Surrogate-model predictions for materials that may not exist (not first-principles results).

β-In0.25Al0.75GaO3/β-Ga1.5Al0.5O3 heterostructure on a (−201) β-Al1.25In0.25Ga0.5O3 substrate / an ML model of a dielectric-dependent hybrid + spin-orbit coupling (remark: this method failed a lab check) / electron barrier from the first layer into the second: -0.2 eV
Nb4GaC2S (I-4), (110) surface / ML-r²SCAN+rVV10 / work function: 3.7 eV
a-GeAsSbTeS (atomic ratio Ge:As:Sb:Te:S = 13:15:15:16:41) / ML-DFT-HSE06 (remark: a learned potential made the glass) / estimated gap without tail states: 2.0 eV
Hf2Au6Ga (C2/m) / ML-DFT-r2SCAN / shear modulus: 38 GPa
a-GeAsSbTe (atomic ratio Ge:As:Sb:Te = 25:8:19:48) / ML-r²SCAN with HSE06's shift (remark: a learned potential made the glass; this method failed a lab check) / estimated Tauc gap: 0.5 eV
Al0.4375In0.5625As/Mg0.875Hg0.125S heterostructure on a (001) GaAs substrate / ML-HSE06 + spin-orbit coupling (remark: this method failed a lab check) / electron barrier from the first layer into the second: 0.0 eV
P-3m1 ZrTe2(0001) on F-43m SiC(110) / ML-r²SCAN+rVV10 with HSE06 band edges (remark: this method failed a lab check) / electron barrier: 0.7 eV
a-Al–Zr–Nb–O (14.1 at.% Al, 12.7 at.% Zr, 7.6 at.% Nb and 65.6 at.% O) / ML-r²SCAN+rVV10 (remark: a learned potential made the glass) / Young's modulus: 129 GPa
β-AlGa0.75In0.25O3/β-Al0.75In0.5Ga0.75O3 heterostructure on a (010) β-AlIn0.25Ga0.75O3 substrate / an ML model of a dielectric-dependent hybrid + spin-orbit coupling (remark: this method failed a lab check) / electron barrier from the first layer into the second: -0.7 eV
bilayer Nb2CuTe4 / ML-r²SCAN+rVV10 (remark: this method failed a lab check) / work of separation: 0.41 J/m²
amorphous Ti55Cu24Mg21 oxynitride with 50% N / ML-r²SCAN+rVV10 (remark: a learned potential made the glass) / formation energy: -2.0 eV/atom
W (Im-3m), dilute Hf solute / ML-DFT-r2SCAN / heat of solution from its element: -0.2 eV
monolayer PdS2 on PdTe2 / ML-r²SCAN+rVV10 with HSE06 band edges (remark: this method failed a lab check) / electron barrier: 0.7 eV
Mg0.6875Cd0.3125S/Ge0.375Si0.625 heterostructure on a (001) Si0.25Ge0.75 substrate / ML-HSE06 + spin-orbit coupling (remark: this method failed a lab check) / hole barrier from the first layer into the second: -2.1 eV
AgSbO3/Sr0.5Ba0.5GeO3 heterostructure on a (001) SrZr0.25Ti0.75O3 substrate / an ML model of a dielectric-dependent hybrid + spin-orbit coupling (remark: this method failed a lab check) / electron barrier from the first layer into the second: 0.2 eV
Ba3LaRhO6 (C2/m) / ML-DFT-r2SCAN / electronic permittivity: 4.8